- B6 Mg3 Ni20 (Fm-3m, #225): ML-r²SCAN elastic shear modulus 93 GPa
- N12 Nb7 Sc2 (Immm, #71): ML-r²SCAN elastic shear modulus 157 GPa
- Hf4TiN5 (R-3m): ML-r²SCAN elastic shear modulus 170 GPa
- Co1 Ti1 Zn8 Zr2 (Pc, #7): ML-r²SCAN elastic shear modulus 57 GPa